README: all listed values are machine-learned estimates of what the stated method would give and should not be cited as calculations or measurements. Some random noise has been added.

In this work, the impurity-modified work of separation for Ru(0001) deposited over 14.0 atoms of Cl per square nanometre on rutile-type SnO2(110) (remark: not checked against measurements) at the ML-predicted r2SCAN level is about 0.3 J/m2.
At the ML-predicted HSE06 level, the binding energy (energy released when two neutral defects form a neutral pair) for the Ta-on-Ge substitution in the first coordination shell of Cl substituting for Ge in germanium is 1.9 eV.
The pair binding energy (neutral charge states, negative if unbound) for a pair of adjacent defects in SiGe, ordered as zinc blende (the real alloy is random) comprising vanadium at an interstitial site and Pd on the Ge sublattice, according to ML-predicted HSE06, is 2.0 eV.
We report the ML-predicted HSE06 neutral-pair binding energy for a defect pair in Ge (Fd-3m) with the N_i defect next to Cd substituting for Ge as 1.1 eV.
The pair binding energy (energy of the isolated neutral defects minus that of the neutral pair) for a single Si atom replacing Zn and a vacant Zn site in adjacent positions in the ZnS (F-43m) lattice, according to ML-predicted HSE06, is 5.16 eV.
Here the segregation energy (minimum dopant energy over interface sites minus its energy within the semiconductor) for S on the Ge sublattice at the boundary between Ge(111) and a film of ScPd3 (remark: an idealized interface) is given by ML-predicted r2SCAN as -1.65 eV.
For a system consisting of Sn on the Ga sublattice in the first coordination shell of Co at a site normally held by Ga in wurtzite GaN, the ML-predicted HSE06 binding energy (cost of moving the two defects far apart, all species neutral) is 0.8 eV.
Entry for the 1NN complex of the Na-on-Si substitution with Y at a site normally held by Ge in SiGe, ordered as zinc blende (the real alloy is random): ML-predicted HSE06 neutral-state binding energy = 3.15 eV.
Applied to one Cr atom in an interstitial position placed at the Gd-on-SiGe(001) interface (remark: an idealized interface), ML-predicted r2SCAN gives the bulk-to-interface transfer energy (dopant energy at the best interface site minus that in the semiconductor) as -4.1 eV.
The cluster binding energy (isolated neutral vacancy and dopants minus the neutral cluster) that ML-predicted HSE06 assigns to a dopant-vacancy complex of composition GeSn2V in Si is 2.5 eV.
Our ML-predicted HSE06 estimate of the defect-defect binding energy for the F interstitial as a nearest neighbour of the As_Zn substitutional defect in ZnO (P63mc) (remark: all defects neutral) is 3.0 eV.
The ML-predicted r2SCAN functional places the interfacial work of separation (both surfaces relaxed, impurity retained by the one that binds it more strongly) for the Mo(110)/anti-anatase-type Mo2N(001) junction incorporating an amount of Cl equivalent to 0.62 ML (remark: not checked against measurements) at about 0.52 J/m2.
Within the ML-predicted HSE06 approximation, the binding energy (energy released when two neutral defects form a neutral pair) for the first-neighbour pair formed by one Cr atom in an interstitial position and one Zn atom in an interstitial position in GaP takes the value 0.89 eV.
Modelling substitutional As on the Si site at the plane of contact between HfGa3 and Si(110) (remark: an idealized interface) with ML-predicted r2SCAN, one finds that the dopant segregation energy (best interface site relative to the semiconductor interior, negative if the interface is preferred) is -1.1 eV.
We report the ML-predicted r2SCAN+rVV10 interfacial work of separation (both surfaces relaxed, impurity retained by the one that binds it more strongly) for the Au(111)/SrO(001) (rock salt structure) interface after the addition of a sheet density of 7.6e14 C atoms per cm² (remark: this method failed a lab check: a work of adhesion's change between two substrates) as 0.4 J/m².
For the interfacial segregation energy (energy at the preferred interface site, taking the semiconductor interior as zero) of Al at an interstitial site at the Rh2Sn/Ge(001) interface (remark: an idealized interface), ML-predicted r2SCAN yields -2.8 eV.
Within ML-predicted HSE06, the defect-defect binding energy for substitutional Sr on the Si site and one Zr atom in place of a host Si atom in adjacent positions in the SiGe (F-43m) lattice (remark: all defects neutral) comes to 1.46 eV.
The short answer is that the ML-predicted HSE06 pair stabilization energy (energy saved by combining two neutral defects into a neutral complex) for S at a site normally held by O and Pd substituting for Ti on neighbouring sites in tetragonal SrTiO3 is 1.4 eV.
